Surrogate-model predictions

ML-HSE06 predicts that Sr on Ga's site next to Zn on Ga's site in monoclinic Ga2O3 (remark: shallow levels aren't counted) has a thermodynamic charge transition level (+1/0) from the valence band of 0.67 eV.
estimated HSE06 predicts that a complex of substitutional Ga on the Hf sublattice and substitutional La on the Hf sublattice in HfZrO4 (Pc) (an ordered alloy) has a fixed-charge binding energy (q = 0) of 1.11 eV.